# Output of a DFT surrogate for known or invented materials (not calculations)

With ML-r2SCAN+rVV10 with HSE06 band edges, we obtain for R-3 NiTiO3(0001) on Fm-3m PbSe(100) a valence offset (film less substrate) of -2.20 eV.
With ML-r2SCAN with HSE06 band edges, we obtain for Mo on Er's site in ErMoO4Cl (space group C2/m) (in the growth that favours it most) (remark: further charges may be stable) a formation energy with Fermi level in mid gap of 1.52 eV.
With ML-DFT-r2SCAN, we obtain for AgCu4Er (space group F-43m) a bulk modulus of 125 GPa.
With ML-DFT-r2SCAN, we obtain for Pr4Bi2SiSe (space group P2/m) a formation energy of -1.34 eV/atom.
With ML-DFT-r2SCAN, we obtain for Na and Pd on each other's sites in Na2FeAg2PdO4 (space group P-1) (charge: 0) an energy to exchange two nearby atoms of 0.87 eV.
With ML-DFT-r2SCAN, we obtain for Mo2FeSe4 (space group P-1) a predicted band gap of 0.36 eV.
With ML-r2SCAN on a learned potential's paths, we obtain for interstitial Zn diffusion in ZnCuYAs2 (space group P3m1) (ion charge: 2, path: the easiest) a migration barrier of 0.49 eV.
Calculations on amorphous Zn-Zr-Si-Sn-O (cation ratio Zn:Zr:Si:Sn = 60:18:14:8) with ML-DFT-r2SCAN (remark: a learned potential made the glass) yield a static dielectric constant of 13.8.
Calculations on In6Pt5Eu7B3 (space group P-6) with ML-DFT-r2SCAN yield a predicted band gap of 0.00 eV.
Calculations on interstitial H in Mg2VN3 (space group Cmc21) with ML-r2SCAN with HSE06 band edges (remark: further charges may be stable) yield a transition level above valence band (+1/0) of 2.33 eV.
With ML-DFT-HSE06, we obtain for Ho2SrSe2O6 (space group C2/m) (remark: 4f levels left out) a predicted band gap of 3.89 eV.
With ML-DFT-r2SCAN, we obtain for the (10-10) surface of Ti2Cu3Pd (space group P63/mmc) a surface energy of 1.83 J/m2.
Calculations on Ti2HgPt4Al (space group P4/mmm) with ML-DFT-r2SCAN yield a plasma frequency of 4.41 eV.
With ML-r2SCAN+rVV10, we obtain for C19H14O3 (space group P-1) a hole mass of 8.6 m_e.
Calculations on Al2ScTi2PdZr3 (space group Amm2) with ML-DFT-r2SCAN yield a bulk modulus of 107 GPa.
Calculations on Sc0.6La0.4O1.5 in contact with GaN with ML-r2SCAN with hybrid band edges (remark: a learned potential made the glass; this method failed a lab check) yield an electron barrier of 1.74 eV.
Calculations on BaPdS2 (110) on a Ge (111) substrate with ML-r2SCAN+rVV10 with HSE06 band edges yield a valence offset (film less substrate) of -1.08 eV.
Calculations on Rh3RuMnSc5 (space group P4/mmm) with ML-DFT-r2SCAN yield a plasma frequency of 3.80 eV.
Calculations on amorphous Nb-Sn-Zn-O (cation ratio Nb:Sn:Zn = 57:38:5) with ML-DFT-r2SCAN (remark: a learned potential made the glass) yield a static dielectric constant of 18.2.
With ML-r2SCAN+rVV10, we obtain for ZrTe5 (010) on t-HfO2 (001) (remark: this method failed a lab check) a work of separation of 0.28 J/m².
Calculations on PuAg2Br6 (space group P4_12_12) with ML-r2SCAN+rVV10 yield an electron effective mass of 20.2 m_e.
With an ML model of a dielectric-dependent hybrid with spin–orbit coupling, we obtain for the Ca0.5Pb0.5SnO3/PbTiO3 heterojunction grown on LSAT(001) (remark: this method failed a lab check) an electron barrier from the first layer into the second of -0.89 eV.
Calculations on the YAl0.25Lu0.75O3/SrTiO3 heterojunction grown on Ba0.5Pb0.5Hf0.25Sn0.75O3(001) with an ML model of a dielectric-dependent hybrid with spin–orbit coupling (remark: this method failed a lab check) yield an electron barrier from the first layer into the second of -2.88 eV.
Calculations on the (130) surface of Mn2PdPt (space group Cmmm) with ML-DFT-r2SCAN yield a surface energy of 1.93 J/m2.